Surrogate-model predictions (not simulated directly)

With ML-r2SCAN+rVV10, we obtain for triclinic Mg(CH4N2S)2(SCN)2 (space group P-1) a shear modulus of 9 GPa.
With ML-r2SCAN with hybrid band edges, we obtain for amorphous Zr0.7Sn0.3O2 on InP (remark: a learned potential made the glass; this method failed a lab check) a conduction band offset (CBO, barrier for electrons) of 1.3 eV.
With ML-DFT-r2SCAN, we obtain for the Al host with Li solute at T = 550 K a ΔG_seg at grain boundaries of -0.2 eV.
With ML-r2SCAN with HSE06 band edges, we obtain for NiSb2 on a BeTe(001) substrate (remark: this method failed a lab check) a Φ_Bn of 2.0 eV.
Calculations on amorphous Si69La18Co13 oxynitride with 50% N with ML-r2SCAN+rVV10 (remark: a learned potential made the glass) yield a formation energy of -2.1 eV per atom.
With ML-r2SCAN+rVV10 with HSE06 band edges, we obtain for a BaS(100)/WSe2(0001) stack a VBM of BaS relative to WSe2 of -0.1 eV.
With ML-BEEF-vdW, on RPBE's structures, we obtain for the (100) surface of cubic ZrPd2 (space group Fd-3m) a ΔE_ads of S* (DFT, BEEF-vdW) of -2.7 eV.
With ML-r2SCAN with HSE06 band edges, we obtain for C on O's site in Sr2In2O5 (space group Ima2) (remark: further charges may be stable) a (−1/0) charge transition level above the VBM of 1.8 eV.